Estimates for ideal, clean interfaces

formula	functional	remark	interface separation energy [J m-2]
Fm-3m Fe3Al(111) on P42/mmc PtS(100)	ML-r2SCAN+rVV10	this method failed a lab check: work of separation	3.07
F-43m CdS(100) on Pbcn Rh2S3(100)	ML-r2SCAN+rVV10	-	1.12
cubic MgPd(100)/AlB2-type YSi2(10-10) junction	ML-r2SCAN+rVV10	-	3.35
C49 ZrSi2(001)/cubic Y2Ti2O7(100) junction	ML-r2SCAN+rVV10	this method failed a lab check: work of separation	1.16
trigonal Hf2N2S(01-11)/spinel ZnAl2S4(100) junction	ML-r2SCAN+rVV10	-	0.79
orthorhombic Ti9Se2(100)/HfO2(001) [Pbca] junction	ML-r2SCAN+rVV10	this method failed a lab check: work of separation	2.7
cubic Nb3Ge(100)/rhombohedral LaAlO3(01-12) junction	ML-r2SCAN+rVV10	this method failed a lab check: work of separation	2.63
Fd-3m SrPd2(111) on Pn-3m Ag2O(110)	ML-r2SCAN+rVV10	this method failed a lab check: work of separation	2.92